Calculated results with some random noise added

Calculations on the In_Ga-Mn_Ga pair in wurtzite GaN with approximate HSE06 yield a E(+1/0) − E_VBM of 0.53 eV.
With approximate HSE06, we obtain for silicon replacing a hafnium atom paired with titanium in place of one hafnium atom in monoclinic HfO2 (remark: the host may rearrange around Si_Hf–Ti_Hf(+2)) a transition level above valence band (+2/+1) of 0.11 eV.
With approximate HSE06, we obtain for a nearest-neighbor pair of N at an O site and substitutional F on the O sublattice in α-Al2O3 a thermodynamic 0/-2 level above the valence band of 8.1 eV.
Calculations on a C_i interstitial in diamond with approximate HSE06 yield a transition level above valence band (0/-1) of 4.11 eV.
Calculations on a Mg atom occupying a Si site beside a C_Si substitution in low quartz (SiO2) with approximate HSE06 (remark: C_Si–Mg_Si(+2) can rearrange into a lower defect; the host may rearrange around C_Si–Mg_Si(+2); the host may rearrange around C_Si–Mg_Si(+1); C_Si–Mg_Si can rearrange into a lower defect) yield a E(+2/+1) − E_VBM of 0.48 eV.
Calculations on carbon at an oxygen site paired with a Ga_In substitution in bixbyite In2O3 in Ia-3 with approximate HSE06 (remark: C_O–Ga_In(+6) may not be converged) yield a ε(+6/+4) referenced to the valence band edge of 1.28 eV.
Calculations on In on Zn's site next to a vacancy of Se in zinc-blende ZnSe with approximate HSE06 yield a location of ε(+3/+1) above the valence band edge of 0.34 eV.
Calculations on the La_Zr-Ti_Zr complex in monoclinic ZrO2 in P21/c with approximate HSE06 (remark: the host may rearrange around La_Zr–Ti_Zr(+1); the host may rearrange around La_Zr–Ti_Zr(+2)) yield a ε(+2/+1) referenced to the valence band edge of 0.12 eV.